Machine-learning estimates, not calculations

baddeleyite-type HfO2, pair made of the hafnium vacancy and a lutetium substitutional on hafnium by ML-estimated HSE06 (remark: shallow levels aren't counted) -> (−1/−3) level relative to the valence band maximum 2.18 eV
4H-SiC, pair made of an oxygen interstitial and a rhenium substitutional on silicon by estimated HSE06 (remark: shallow levels aren't counted) -> (+2/+1) level relative to the valence band maximum 0.49 eV
theta-Al2O3 (space group C2/m), C on O's site next to interstitial Ni by ML-predicted HSE06 -> association energy for C_O•• + Ni_i•• → (C_O-Ni_i)•••• (> 0 is attractive) -0.85 eV
baddeleyite (ZrO2), pair made of a hydrogen interstitial and a manganese substitutional on zirconium by estimated HSE06 (remark: shallow levels aren't counted) -> (+2/+1) level relative to the valence band maximum 0.86 eV